Crystal & Functional & Remark & E_form [eV per atom] \\
\hline
melt-quenched amorphous (SiO2)0.37(MgO)0.32(BaO)0.31 & ML-r2SCAN+rVV10 & a learned potential made the glass & -3.12 \\
amorphous Ta51Nb25Ti24 oxide & ML-r2SCAN+rVV10 & a learned potential made the glass & -3.03 \\
amorphous Ta85Se8Si7 oxide & ML-r2SCAN+rVV10 & a learned potential made the glass & -2.90 \\
melt-quenched amorphous TiO2–SiO2 (55 mol% TiO2, 45 mol% SiO2) & ML-r2SCAN+rVV10 & a learned potential made the glass & -3.12 \\
melt-quenched amorphous (La2O3)0.362(Nb2O5)0.362(ZrO2)0.276 & ML-r2SCAN+rVV10 & a learned potential made the glass & -3.41 \\
melt-quenched amorphous (GeO2)0.649(PbO)0.27(Al2O3)0.081 & ML-r2SCAN+rVV10 & a learned potential made the glass & -1.89 \\
amorphous Fe54Ir40Ca6 & ML-r2SCAN meta-GGA & a learned potential made the glass & 0.01 \\
amorphous As18Se56Te12S14 & ML-r2SCAN+rVV10 & a learned potential made the glass & 0.04 \\
amorphous Ga55Zn27Sn11Mg7 oxide & ML-r2SCAN+rVV10 & a learned potential made the glass & -1.93 \\
melt-quenched amorphous (Ta2O5)0.282(ZrO2)0.423(PbO)0.295 & ML-r2SCAN+rVV10 & a learned potential made the glass & -2.99 \\
melt-quenched amorphous La2O3–MgO (88.7 mol% La2O3, 11.3 mol% MgO) & ML-r2SCAN+rVV10 & a learned potential made the glass & -3.60 \\
amorphous Ta67S33 & ML-r2SCAN+rVV10 & a learned potential made the glass & -0.50 \\